* Zr3Ag on amorphous Al2O3 with 4.5 O/nm² between them: ML-r²SCAN (remark: a learned potential made the glass; this method failed a lab check) EWF 3.71 eV
* Zn₂CaTe₃Se₄S₂ [C2/c, no. 15]: ML-r2SCAN+rVV10 bulk modulus B 30.6 GPa
* Se dissolved in Cu at 900 K: ML-r²SCAN free energy of grain boundary segregation -0.78 eV
* ZrIr₂Se₄ [C2/m, no. 12]: ML-HSE06 predicted energy band gap 0.00 eV
* Ba₂Ge₂Bi (111̄) [P2₁/c, no. 14], from the bulk band edges: ML-HSE06 valence band maximum below the vacuum level 3.06 eV
* GaKAs₂ [P2₁, no. 4]: ML-r²SCAN bulk modulus B 29.5 GPa
* AgMn₂Na₂CsAs₄O₁₂ [P1̄, no. 2]: ML-r2SCAN+U (remark: without LO-TO splitting) maximum zone-center phonon frequency (no LO-TO splitting) 859 cm⁻¹
* SrInMoF6 [P-31c]: ML-r2SCAN+U elastic shear modulus 8.4 GPa
* amorphous germanium-silicon-arsenic-selenium (16 at.% Ge, 7 at.% Si, 3 at.% As and 74 at.% Se): ML-r²SCAN (remark: a learned potential made the glass) zero-frequency dielectric constant 7.36
* NiAl(110) coating on orthorhombic perovskite-type LaGaO₃(120): ML-r2SCAN+rVV10 (remark: this method failed a lab check) ideal work of separation (W_sep) 1.34 J m⁻²
* amorphous SiO₂/HfO₂ with a dipole layer of Rb oxide: ML-r²SCAN (remark: a learned potential made the glass; this method failed a lab check; the HfO2 is largely crystalline) threshold-voltage change (ΔVTH) -2.192 V
* BaWN3 [C2/m], interstitial N: ML-HSE06 (remark: further charges may be stable) charge-state transition level (+/0) referenced to the VBM 1.01 eV